YCoTiN [#129] / ML-r²SCAN / imaginary part of the interband dielectric function at 1.5 eV 14.4
SrCa₂GaN [#123] / ML-r²SCAN+rVV10 / imaginary part of the interband dielectric function at 1 eV 8.2
Li₃Be₃AlGeTe₈ [#2] / ML-r²SCAN+rVV10 / vib. free energy (100 K) 32.7 meV per atom
Mn₂Co₄Ge₂C [#69] / ML-r²SCAN / transverse elastic wave velocity v_t 2.97 km s⁻¹
Y₂BAl₃ [#166] / ML-r²SCAN / lightness in the CIE L*a*b* color space 78.9
Ti₂Pd₃Zn [#10] / ML-r²SCAN / electrical resistivity times electron mean free path (ρ·λ) for transport along the best axis 15.2 ×10⁻¹⁶ Ω m²
Gd₂O₂(O₂) [#12] / ML-HSE / predicted direct gap E_g^dir 5.58 eV
Mg₂HfZrO₆ [#14] / ML-r²SCAN / high-frequency edge of the phonon DOS 790 cm⁻¹
Be₄CuAgAsN [#189] / ML-r²SCAN / transverse elastic wave velocity v_t 3.17 km s⁻¹
CoWO₃(SeO₄) [#59], T = 300 K / ML-r²SCAN / κ_L at 100 nm grain size 2.28 W/(m·K)
C6H18FeHgO4Sb2Se5 [P-1] / ML-r²SCAN+rVV10 / energy separation to the next conduction band of the same spin 0.11 eV
LaPd₂SiCo [#107] / ML-r²SCAN / lowest plasmon energy 13.0 eV
Al₀.₅₈B₀.₄₂O₁.₀₃₆N₀.₃₀₉ glass / ML-r²SCAN+rVV10 (remark: a learned potential made the glass) / mean bond length ⟨d⟩ 1.693 Å
Sc3CuTe2 [C2/m] / ML-r²SCAN+rVV10 / reflection dip wavelength λ_dip 586 nm
Sr7Pt(BO3)6 [R-3] / ML-r²SCAN / specific heat capacity at constant volume c_V (T = 298 K) 0.462 kJ/(kg K)
ZrVSn [#139] / ML-r²SCAN / avg. Im ε_inter for λ from 800 to 2500 nm 29.5